Calculated results with some random noise added

Calculations on a single C atom replacing N as a nearest neighbour of the Y-on-Al substitution in wurtzite AlN (P63mc) with approximate HSE06 yield a charge-neutral pair binding energy of 0.65 eV.
With approximate HSE06, we obtain for substitutional La on the Ca site with H at an interstitial site as its nearest neighbour in fluorite CaF2 (remark: the host may rearrange around La_Ca–H_i(-1)) a reaction energy gain for La_Ca(0) + H_i(-1) → La_Ca–H_i(-1) of 1.01 eV.
Calculations on a V_Zn vacancy beside the zinc vacancy in zinc-blende ZnS with approximate HSE06 (remark: v_Zn–v_Zn can rearrange into a lower defect) yield an energy gain upon v_Zn(-2) + v_Zn(-1) → v_Zn–v_Zn(-3) of -0.28 eV.
Calculations on a nearest-neighbor pair of substitutional P on the Si sublattice and substitutional Ge on the Si sublattice in β-Si3N4 (P63/m) with approximate HSE06 (remark: Ge_Si–P_Si(-5) has rearranged away from the named sites; some electrons of Ge_Si–P_Si(-5) may be the host's own; Ge_Si–P_Si(-5) may not be converged; some electrons of P_Si(-3) may be the host's own) yield a stabilization energy of the pair in Ge_Si(-2) + P_Si(-3) → Ge_Si–P_Si(-5) of -1.87 eV.